formula  space group  functional  static dielectric constant ε0
MgInAsS  R3m, rhombohedral  ML-r2SCAN meta-GGA  10.2